ML estimates for real and hypothetical materials (not first-principles results).

Zn<sub>0.5</sub>Mg<sub>0.5</sub>S/ZnS<sub>0.5</sub>Se<sub>0.4375</sub>Te<sub>0.0625</sub> heterojunction, coherently strained to (001)-oriented GaAs by ML-HSE06 + spin-orbit coupling (remark: this method failed a lab check) → valence-band edge of Zn<sub>0.5</sub>Mg<sub>0.5</sub>S above that of ZnS<sub>0.5</sub>Se<sub>0.4375</sub>Te<sub>0.0625</sub> -1.04 eV
amorphous As23Ge7Ga13Te57 by ML-r2SCAN with HSE06's shift (remark: a learned potential made the glass; this method failed a lab check) → predicted Tauc optical gap 0.73 eV
Y<sub>2</sub>GaBi [No. 63] by ML-r2SCAN+rVV10 → incompressibility 65 GPa
β-Al1.25In0.25Ga0.5O3/β-Al1.25In0.5Ga0.25O3 on β-Al1.5In0.25Ga0.25O3(−201) by an ML model of a dielectric-dependent hybrid + spin-orbit coupling (remark: this method failed a lab check) → conduction-band edge of β-Al<sub>1.25</sub>In<sub>0.5</sub>Ga<sub>0.25</sub>O<sub>3</sub> above that of β-Al<sub>1.25</sub>In<sub>0.25</sub>Ga<sub>0.5</sub>O<sub>3</sub> -0.17 eV
Cmcm HfTe<sub>5</sub>(010)/Pm-3n Mo<sub>3</sub>Si(100) by ML-r2SCAN+rVV10 (remark: this method failed a lab check) → ideal work of separation 1.64 J/m²
ML WSSe (Se side down) on a Pd(111) electrode by ML-r2SCAN+rVV10 with HSE06 band edges (remark: this method failed a lab check) → n-type SBH 1.27 eV
Fm-3m ZrB12(110) on Fd-3m Ge(111), fit 3 by ML-r2SCAN+rVV10 (remark: this method failed a lab check) → ideal work of separation 2.37 J/m²
amorphous As51Na21Se28 by ML-r2SCAN with HSE06's shift (remark: a learned potential made the glass; this method failed a lab check) → predicted Tauc optical gap 1.40 eV
BeCo2O4 [I41/amd] by ML-r2SCAN+U and HSE06 → high-frequency dielectric constant 5.22
La<sub>6</sub>As<sub>5</sub>F<sub>3</sub> [No. 13] by ML-G0W0 with spin-orbit coupling → predicted energy gap 0.81 eV
W<sub>3</sub>S<sub>4</sub> [No. 12], V<sub>S</sub><sup>0</sup>, μ_S at the S-rich limit by ML-r2SCAN meta-GGA → formation energy 3.03 eV
La<sub>3</sub>Sr<sub>2</sub>Sn<sub>3</sub> [No. 71] by ML-r2SCAN meta-GGA → modulus of elasticity in shear 23.2 GPa